Values estimated by a neural network for known or invented materials (not simulated directly)

We ran an ML model of a dielectric-dependent hybrid with spin–orbit coupling on a BaTiO3/BiAl0.25Y0.75O3 heterostructure, pseudomorphic on YAl0.5Lu0.5O3(001) (remark: this method failed a lab check) and found that its CBO (BiAl0.25Y0.75O3 − BaTiO3) is 1.23 eV.

We ran an ML model of a dielectric-dependent hybrid with spin–orbit coupling on a LaGa0.75Sc0.25O3/LaYO3 heterostructure, pseudomorphic on BaSnO3(001) (remark: this method failed a lab check) and found that its CBO (LaYO3 − LaGa0.75Sc0.25O3) is 0.78 eV.

When a β-Al0.25In0.25Ga1.5O3/β-Lu2O3 heterostructure, pseudomorphic on β-In0.25Ga1.75O3(010) is calculated with an ML model of a dielectric-dependent hybrid with spin–orbit coupling (remark: this method failed a lab check), the CBO (β-Lu2O3 − β-Al0.25In0.25Ga1.5O3) is 1.83 eV.

We ran an ML model of a dielectric-dependent hybrid with spin–orbit coupling on LaAl0.25Y0.75O3/BaHf0.75Ti0.25O3 on SrSn0.5Ti0.5O3(001) (remark: this method failed a lab check) and found that its CBO (BaHf0.75Ti0.25O3 − LaAl0.25Y0.75O3) is -2.51 eV.

When a β-Al0.75In0.25GaO3/β-(Al0.75Ga0.25)2O3 heterostructure, pseudomorphic on β-Al0.25In0.25Ga1.5O3(010) is calculated with an ML model of a dielectric-dependent hybrid with spin–orbit coupling (remark: this method failed a lab check), the CBO (β-Al1.5Ga0.5O3 − β-Al0.75In0.25GaO3) is 0.90 eV.

We ran an ML model of a dielectric-dependent hybrid with spin–orbit coupling on β-Al1.25Ga0.75O3/β-Al0.5Ga1.5O3 on β-Al0.25In0.5Ga1.25O3(−201) (remark: this method failed a lab check) and found that its CBO (β-Al0.5Ga1.5O3 − β-Al1.25Ga0.75O3) is -0.65 eV.

When a NaNbO3/CaSnO3 heterostructure, pseudomorphic on BaSn0.25Ti0.75O3(001) is calculated with an ML model of a dielectric-dependent hybrid with spin–orbit coupling (remark: this method failed a lab check), the CBO (CaSnO3 − NaNbO3) is 0.71 eV.

When a SrHfO3/Y0.5Bi0.5ScO3 heterostructure, pseudomorphic on Ca0.5Pb0.5Zr0.5Sn0.5O3(001) is calculated with an ML model of a dielectric-dependent hybrid with spin–orbit coupling (remark: this method failed a lab check), the CBO (Y0.5Bi0.5ScO3 − SrHfO3) is -0.88 eV.